At the ML-r2SCAN+rVV10 with HSE06 band edges level, Fm-3m Li2S(111) on P4mm PbTiO3(100), fit 2 shows a ΔEc (Li2S relative to PbTiO3) of 1.96 eV.